Properties predicted by machine learning for known or invented materials (not first-principles results):

We ran ML-HSE06 with spin–orbit coupling on the In0.5Ga0.5As/CdSe interface, strained to InP (001) (remark: this method failed a lab check) and found that its valence-band offset (In0.5Ga0.5As minus CdSe) is 0.71 eV.
When In0.125Ga0.875As0.8125P0.1875/Ge on GaAs(001) is calculated with ML-HSE06 with spin–orbit coupling (remark: this method failed a lab check), the valence-band offset (In0.125Ga0.875As0.8125P0.1875 minus Ge) is -0.60 eV.
We ran ML-HSE06 with spin–orbit coupling on In0.25Ga0.75As0.0625P0.9375/GaAs0.75P0.25 on Al0.8125Ga0.1875P(001) (remark: this method failed a lab check) and found that its valence-band offset (In0.25Ga0.75As0.0625P0.9375 minus GaAs0.75P0.25) is -0.38 eV.
When the In0.9375Ga0.0625As/Hg0.375Mg0.625Se interface, strained to In0.5Al0.5As (001) is calculated with ML-HSE06 with spin–orbit coupling (remark: this method failed a lab check), the valence-band offset (In0.9375Ga0.0625As minus Hg0.375Mg0.625Se) is 1.02 eV.
When the ZnSe/AlAs interface, strained to Al0.0625Ga0.9375As0.625Sb0.375 (001) is calculated with ML-HSE06 with spin–orbit coupling (remark: this method failed a lab check), the valence-band offset (ZnSe minus AlAs) is -0.43 eV.
We ran ML-HSE06 with spin–orbit coupling on the InAs0.875P0.125/AlAs0.4375Sb0.5625 interface, strained to GaAs (001) (remark: this method failed a lab check) and found that its valence-band offset (InAs0.875P0.125 minus AlAs0.4375Sb0.5625) is -0.03 eV.
We ran ML-HSE06 with spin–orbit coupling on the In0.375Ga0.625As/GaAs0.5625Sb0.4375 interface, strained to InP (001) (remark: this method failed a lab check) and found that its valence-band offset (In0.375Ga0.625As minus GaAs0.5625Sb0.4375) is -0.30 eV.
We ran ML-HSE06 with spin–orbit coupling on ZnSe0.75Te0.25/GaAs0.75Sb0.25 on GaAs(001) (remark: this method failed a lab check) and found that its valence-band offset (ZnSe0.75Te0.25 minus GaAs0.75Sb0.25) is -0.83 eV.
We ran ML-HSE06 with spin–orbit coupling on Si0.28125Ge0.71875/Si0.8125Ge0.1875 on Ge(001) (remark: this method failed a lab check) and found that its valence-band offset (Si0.28125Ge0.71875 minus Si0.8125Ge0.1875) is 0.26 eV.
We ran ML-HSE06 with spin–orbit coupling on the Zn0.375Cd0.625S0.6875Te0.3125/In0.6875Al0.3125As interface, strained to InP (110) (remark: this method failed a lab check) and found that its valence-band offset (Zn0.375Cd0.625S0.6875Te0.3125 minus In0.6875Al0.3125As) is -0.53 eV.
We ran ML-HSE06 with spin–orbit coupling on ZnO/Al0.375Ga0.625N on ZnO(10−10) (remark: this method failed a lab check) and found that its valence-band offset (ZnO minus Al0.375Ga0.625N) is 0.21 eV.
We ran ML-HSE06 with spin–orbit coupling on the Si0.625Ge0.25Sn0.125/Si interface, strained to Si0.75Ge0.25 (001) (remark: this method failed a lab check) and found that its valence-band offset (Si0.625Ge0.25Sn0.125 minus Si) is 0.57 eV.